crystal  symmetry  system  theory  remark  result
BaSi₆ON₈  Imm2  gallium atom occupying a nitrogen lattice site (Ga_N), at the chemical potential limit most favorable to the defect  ML-r²SCAN with HSE06 band edges  further charges may be stable  ΔH_f (E_F = E_VBM + E_g/2) 4.75 eV
Sb₂O₅  C2/m  missing antimony atom (v_Sb), at the chemical potential limit most favorable to the defect  ML-r²SCAN with HSE06 band edges  further charges may be stable  ΔH_f (E_F = E_VBM + E_g/2) 7.32 eV
C₁₂H₈P₈  P-1  missing phosphorus atom (v_P), at the chemical potential limit most favorable to the defect  ML-r²SCAN with HSE06 band edges  further charges may be stable  ΔH_f (E_F = E_VBM + E_g/2) 2.81 eV
TaON  P2₁/c  hydrogen interstitial (Hᵢ)  an ML model of the study of a defect (r²SCAN, against HSE06's band edges)  further charges may be stable  ΔE_f of the defect at midgap under optimal growth conditions for its formation 0.73 eV
SnBeAs₂  I-42d  nickel atom occupying a tin lattice site (Ni_Sn), at the chemical potential limit most favorable to the defect  ML-r²SCAN with HSE06 band edges  further charges may be stable  ΔH_f (E_F = E_VBM + E_g/2) 1.57 eV
LiBa3GaS5  P1  F on S's site  an ML model of the study of a defect (r²SCAN, against HSE06's band edges)  further charges may be stable  ΔE_f of the defect at midgap under optimal growth conditions for its formation 0.72 eV
C₈H₁₆CuIN₂  C222₁  selenium atom occupying a nitrogen lattice site (Se_N), at the chemical potential limit most favorable to the defect  ML-r²SCAN with HSE06 band edges  further charges may be stable  ΔH_f (E_F = E_VBM + E_g/2) 2.46 eV
AlIn₂As₃  I-4m2  arsenic self-interstitial (Asᵢ), at the chemical potential limit most favorable to the defect  ML-r²SCAN+rVV10 with HSE06 band edges  further charges may be stable  ΔH_f (E_F = E_VBM + E_g/2) 2.74 eV
ordered Mg₀.₅Zn₀.₅O  R-3m  chlorine atom occupying a zinc lattice site (Cl_Zn), at the chemical potential limit most favorable to the defect  ML-r²SCAN with HSE06 band edges  further charges may be stable  ΔH_f (E_F = E_VBM + E_g/2) 4.06 eV
LiCd2Zn2AlS6  P21  P on S's site  an ML model of the study of a defect (r²SCAN+rVV10, against HSE06's band edges, with one trapped carrier's self-interaction removed)  further charges may be stable  ΔE_f of the defect at midgap under optimal growth conditions for its formation 1.06 eV
Sr2SnTe2S2  P21/m  Al on Sn's site  an ML model of the study of a defect (r²SCAN, against HSE06's band edges)  further charges may be stable  ΔE_f of the defect at midgap under optimal growth conditions for its formation 0.27 eV
MgGeS₂  R-3m  germanium self-interstitial (Geᵢ), at the chemical potential limit most favorable to the defect  ML-r²SCAN+rVV10 with HSE06 band edges  further charges may be stable  ΔH_f (E_F = E_VBM + E_g/2) 2.15 eV
InAlN2  Pna21  Be on Al's site  an ML model of the study of a defect (r²SCAN+rVV10, against HSE06's band edges)  further charges may be stable  ΔE_f of the defect at midgap under optimal growth conditions for its formation 2.04 eV
Re₃AlO₁₂  C2/c  hydrogen interstitial (Hᵢ), at the chemical potential limit most favorable to the defect  ML-r²SCAN with HSE06 band edges  further charges may be stable  ΔH_f (E_F = E_VBM + E_g/2) 0.61 eV
AlSiSe₃  P-31m  phosphorus atom occupying a selenium lattice site (P_Se), at the chemical potential limit most favorable to the defect  ML-r²SCAN+rVV10 with HSE06 band edges  further charges may be stable  ΔH_f (E_F = E_VBM + E_g/2) 1.25 eV
PtGeSe  Pca2₁  arsenic atom occupying a selenium lattice site (As_Se), at the chemical potential limit most favorable to the defect  ML-r²SCAN with HSE06 band edges  further charges may be stable  ΔH_f (E_F = E_VBM + E_g/2) 0.49 eV
SiP₂O₇  P6₃/m  gallium atom occupying a silicon lattice site (Ga_Si), at the chemical potential limit most favorable to the defect  ML-r²SCAN with HSE06 band edges  further charges may be stable  ΔH_f (E_F = E_VBM + E_g/2) -0.51 eV
Sr5MoO8  Pnnm  Re on Mo's site  an ML model of the study of a defect (r²SCAN, against HSE06's band edges)  further charges may be stable  ΔE_f of the defect at midgap under optimal growth conditions for its formation -0.67 eV
Be7HgPo4Te4  C2  interstitial Ne  an ML model of the study of a defect (r²SCAN, against HSE06's band edges)  further charges may be stable  ΔE_f of the defect at midgap under optimal growth conditions for its formation 1.74 eV
Ag₄P₂S₇  C2/c  strontium atom occupying a silver lattice site (Sr_Ag), at the chemical potential limit most favorable to the defect  ML-r²SCAN with HSE06 band edges  further charges may be stable  ΔH_f (E_F = E_VBM + E_g/2) 1.53 eV
AlBeAsS  Pca2₁  germanium atom occupying an arsenic lattice site (Ge_As)  an ML model of the study of a defect (r²SCAN, against HSE06's band edges)  further charges may be stable  ΔE_f of the defect at midgap under optimal growth conditions for its formation 0.80 eV
Cd3Se2S  Cc  interstitial H, in the growth that favours it most  ML-r²SCAN+rVV10 with HSE06 band edges  further charges may be stable  ΔH_f (E_F = E_VBM + E_g/2) 1.27 eV
K2Mg(CO3)2  R-3m  Mg on C's site, in the growth that favours it most  ML-r²SCAN with HSE06 band edges  further charges may be stable  ΔH_f (E_F = E_VBM + E_g/2) 2.10 eV
ordered LiGaSe₁.₅S₀.₅  C2  missing lithium atom (v_Li), at the chemical potential limit most favorable to the defect  ML-r²SCAN with HSE06 band edges  further charges may be stable  ΔH_f (E_F = E_VBM + E_g/2) 0.26 eV
TiO₂  P4₂/mnm  chlorine atom occupying an oxygen lattice site (Cl_O), at the chemical potential limit most favorable to the defect  ML-r²SCAN with HSE06 band edges  further charges may be stable  ΔH_f (E_F = E_VBM + E_g/2) 1.01 eV
C4S6  P21/c  N on C's site  an ML model of the study of a defect (r²SCAN+rVV10, against HSE06's band edges)  further charges may be stable  ΔE_f of the defect at midgap under optimal growth conditions for its formation 1.53 eV
BaGeO₃  Cmcm  barium antisite on the germanium site (Ba_Ge), at the chemical potential limit most favorable to the defect  ML-r²SCAN with HSE06 band edges  further charges may be stable  ΔH_f (E_F = E_VBM + E_g/2) 4.42 eV
Ag₄NaAsS₄  P2₁  missing arsenic atom (v_As), at the chemical potential limit most favorable to the defect  ML-r²SCAN with HSE06 band edges  further charges may be stable  ΔH_f (E_F = E_VBM + E_g/2) 1.41 eV
NiZn₂Na₆K₃F₁₅  Immm  fluorine antisite on the sodium site (F_Na), at the chemical potential limit most favorable to the defect  ML-r²SCAN with HSE06 band edges  further charges may be stable  ΔH_f (E_F = E_VBM + E_g/2) 0.63 eV
Zn8TeSe7  F-43m  F on Te's site, in the growth that favours it most  ML-r²SCAN with HSE06 band edges  further charges may be stable  ΔH_f (E_F = E_VBM + E_g/2) 0.90 eV
AlScO₃  Pnma  potassium interstitial (Kᵢ)  an ML model of the study of a defect (r²SCAN, against HSE06's band edges, with one trapped carrier's self-interaction removed)  further charges may be stable  ΔE_f of the defect at midgap under optimal growth conditions for its formation 8.67 eV
ordered Ba₀.₂₅Sr₀.₇₅ZrO₃  P321  missing zirconium atom (v_Zr), at the chemical potential limit most favorable to the defect  ML-r²SCAN with HSE06 band edges  further charges may be stable  ΔH_f (E_F = E_VBM + E_g/2) 2.22 eV